Learned estimates of DFT results for possibly hypothetical materials (not calculations):

When La2CoAu (Amm2) is calculated with ML-DFT-r2SCAN, the resistivity times mean free path along best axis is 18.0 ×10⁻¹⁶ Ω m². When Pt3Ni4Ga2 (C2/m) is calculated with ML-DFT-r2SCAN, the resistivity times mean free path along best axis is 10.1 ×10⁻¹⁶ Ω m².